Note: every value here is a machine-learned estimate of the named method's result; none was calculated or measured. Some random noise has been added.

In the estimated r²SCAN description of tungsten at an interstitial site where LaGe meets Si(110) (remark: an idealized interface), the interfacial segregation energy is about -2.7 eV.
Note that the estimated r²SCAN interface segregation energy (referenced to the dopant inside the semiconductor, negative if the best interface site attracts it) for an interstitial zirconium atom where ZrW2 meets Si(100) (remark: an idealized interface) is -3.3 eV.
For indium occupying one Si site at an interface site in the Nb3Ge/Si(100) stack (remark: an idealized interface), estimated r²SCAN gives the best-site segregation energy (interface minus semiconductor interior) as -1.5 eV.
The estimated r²SCAN data give the interfacial dopant segregation energy for a substitutional carbon atom at the interface that Ge(111) forms with ZrSi2 (C49) (remark: an idealized interface) as -1.2 eV.
Going by estimated r²SCAN, the segregation energy for boron on the Si sublattice in the interfacial region of ErAs/Si(100) (remark: an idealized interface) should be about -0.45 eV.
For the aluminum interstitial at the interface of Si(100) with an overlayer of Be5Au (relaxed from COD 1510596) (remark: an idealized interface), we find the estimated r²SCAN interface segregation energy (lowest-energy interface site minus semiconductor bulk site) to be -2.42 eV.
The estimated r²SCAN prediction for the segregation energy (negative when the best interface site is more stable than a site inside the semiconductor) of the Hf5Ge3 (Mn5Si3 type)/SiGe(100) interface with the Al_i defect (remark: an idealized interface) is -3.0 eV.
Turning to ErAs (rock salt) on Si(100) with interstitial silver at the interface (remark: an idealized interface), the estimated r²SCAN segregation energy (dopant energy at the best interface site minus that inside the semiconductor) amounts to about -3.0 eV.
Checked the estimated r²SCAN best-site segregation energy (interface minus semiconductor interior) for ScNi5 (relaxed from COD 1523295) on SiGe(110) with the Ag_i defect at the interface (remark: an idealized interface) and got -2.67 eV.
For the ruthenium interstitial located at the Ge(100)/Ru (hcp) boundary (remark: an idealized interface), the segregation energy per atom (most stable interface position minus a position inside the semiconductor) expected from estimated r²SCAN is -3.3 eV.
Using estimated r²SCAN, we find that the solute segregation energy (energy with the dopant at its preferred interface site less that with it in the semiconductor) for zinc on a host lattice site sitting between the NiAs2 film and the Si(100) surface (remark: an idealized interface) is about -1.48 eV.
In the estimated r²SCAN description of the C_i defect where BaGe (relaxed from COD 2311050) meets Si(100) (remark: an idealized interface), the interfacial segregation energy (energy at the preferred interface site, taking the semiconductor interior as zero) is -1.64 eV.
What does estimated r²SCAN give for the interface segregation energy (referenced to the dopant inside the semiconductor, negative if the best interface site attracts it) of the nitrogen-on-Si substitution at the boundary between SiGe(100) and a film of a-HfO1.22N0.52 (remark: an idealized interface; a learned potential made the glass)? about -1.3 eV.
For a system consisting of an extra zirconium atom between lattice sites at the interface that Si(100) forms with Y3Au2 (remark: an idealized interface), the estimated r²SCAN dopant segregation energy (positive if the dopant prefers the semiconductor interior to every interface site) is -2.9 eV.
